Estimated by a model fitted to DFT

We ran ML-predicted HSE06 on Ta on the Ga site next to a H interstitial in monoclinic Ga2O3 (remark: shallow levels aren't counted) and found that its +3/+2 charge-state transition energy above the VBM is 3 eV.
We ran ML-HSE06 on a Be_i interstitial beside a Cl_N substitution in wurtzite GaN and found that its binding energy (attraction positive) for Cl_N(0) + Be_i(+2) + 2 e⁻ → Cl_N–Be_i(0) is 0.58 eV.
We ran ML-HSE06 on the Te_O-W_Hf complex in monoclinic HfO2 (P21/c) (remark: shallow levels aren't counted) and found that its ε(-1/-2) above the valence band maximum is 5.3 eV.
We ran ML-predicted HSE06 on the Ga_Al-N_O pair in α-Al2O3 (R-3c) and found that its neutral-state association energy is 0.15 eV.
We ran estimated HSE06 on the 1NN complex of Be occupying one Zn site with Ti substituting for In in InGaZnO4 (P2/m) (an ordered alloy) (remark: shallow levels aren't counted) and found that its energy of the +2/+1 transition above the valence band top is 0.05 eV.
We ran surrogate HSE06 on Al substituting for Si immediately neighbouring an interstitial Fe atom in β-Si3N4 (P63/m) and found that its binding energy (positive if they attract) (Al_Si(-1) + Fe_i(0) → Al_Si–Fe_i(-1)) is 0.18 eV.
When the nearest-neighbour pair of I at a site normally held by O and an extra Co atom between lattice sites in monoclinic ZrO2 is calculated with ML-predicted HSE06, the binding energy when E_F lies at the conduction band's bottom is 0.51 eV.
We ran ML-HSE06 on the F_O-Fe_i pair in HfSiO4 (I41/amd) and found that its binding energy with the Fermi level at the valence band's top is -1.53 eV.
When a Cr_i interstitial beside a Pd_Si substitution in diamond cubic Si is calculated with ML-HSE06, the binding energy (positive if they attract) (Fermi level at the valence band's top) is 0.45 eV.
When Nb on Mo's site next to Ti on Mo's site in bulk 2H-MoS2 is calculated with surrogate HSE06 (remark: shallow levels aren't counted), the transition level above valence band (-1/-2) is 0.61 eV.
When one F atom in place of a host C atom immediately neighbouring an interstitial C atom in 4H-SiC (P63mc) is calculated with ML-HSE06 (remark: shallow levels aren't counted), the thermodynamic charge transition level (+1/0) from the valence band is 2.19 eV.
We ran ML-HSE06 on antimony replacing a germanium atom beside a hydrogen atom occupying a germanium site in germanium and found that its energy lowering upon pairing, H_Ge(-3) + Sb_Ge(+1) → H_Ge–Sb_Ge(-2) is 1.09 eV.
When Ba at a site normally held by W in the first coordination shell of a single F interstitial in bulk 2H-WSe2 is calculated with estimated HSE06, the fixed-charge binding energy (q = -1) is 0.99 eV.
We ran ML-estimated HSE06 on the As_Si-Cr_i complex in low quartz (SiO2) and found that its pair binding energy for a Fermi level at mid-gap is 1.85 eV.
When a complex of arsenic at an indium site and substitutional cadmium on the indium sublattice in cubic InP (F-43m) is calculated with surrogate HSE06 (remark: shallow levels aren't counted), the +1/0 level, VBM-referenced is 0.9 eV.
When Nb on the Ga site paired with a Ga vacancy [-1] in zinc-blende GaP is calculated with ML-r2SCAN, the activation energy for migration is 2.18 eV.